Estimated by a model fitted to DFT

{"compound": "Rh(001) on top of Ti-ended Ti2AlN(0001) (211 MAX type)", "method": "ML-estimated r2SCAN+rVV10", "remark": "this method has passed no lab check, and failed one on pairs that react", "interfacial work of separation [J/m2]": 6.83}
{"compound": "film of ScRh3(100) [Pm-3m] on Y2SiO5(11-1) [C2/c]", "method": "ML-estimated r2SCAN+rVV10", "remark": "this method failed a lab check: work of separation", "interfacial work of separation [J/m2]": 1.44}
{"compound": "film of NiSb2(101) [Pnnm] on LaZn5(0001) [P6/mmm]", "method": "ML-estimated r2SCAN+rVV10", "interfacial work of separation [J/m2]": 1.8}
{"compound": "Cmcm TiSi2(010) on Cmcm YGe3(010)", "method": "ML-estimated r2SCAN+rVV10", "interfacial work of separation [J/m2]": 2.91}
{"compound": "film of Ca2SiO4(010) [Pnma] on GeO2(10-10) [P3121]", "method": "ML-estimated r2SCAN+rVV10", "interfacial work of separation [J/m2]": 2.58}
{"compound": "film of YbHg(110) [Pm-3m] on La2O2Te(101) [I4/mmm]", "method": "ML-estimated r2SCAN+rVV10", "remark": "this method failed a lab check: work of separation", "interfacial work of separation [J/m2]": 1.06}
{"compound": "film of Gd2Ti2O7(100) [Fd-3m] on Ba2OTe(001) [P4/nmm]", "method": "ML-estimated r2SCAN+rVV10", "interfacial work of separation [J/m2]": 0.67}
{"compound": "film of Co2MnAl(111) [Fm-3m] on Sr2NI(0001) [R-3m]", "method": "ML-estimated r2SCAN+rVV10", "remark": "this method failed a lab check: work of separation", "interfacial work of separation [J/m2]": 0.63}
{"compound": "film of ScPt(110) [Pm-3m] on K2PdCl6(111) [Fm-3m]", "method": "ML-estimated r2SCAN+rVV10", "remark": "this method failed a lab check: work of separation", "interfacial work of separation [J/m2]": 1.82}
{"compound": "film of Ba3SnO(110) [Pm-3m] on ScS(100) [Fm-3m]", "method": "ML-estimated r2SCAN+rVV10", "interfacial work of separation [J/m2]": 0.43}
{"compound": "Fm-3m TbAs(100) on P63/mmc Mg(0001)", "method": "ML-estimated r2SCAN+rVV10", "interfacial work of separation [J/m2]": 1.11}
{"compound": "Hf(0001) on top of NaTaO3(120) (orthorhombic perovskite type)", "method": "ML-estimated r2SCAN+rVV10", "remark": "this method failed a lab check: a work of adhesion's change between two substrates", "interfacial work of separation [J/m2]": 2.37}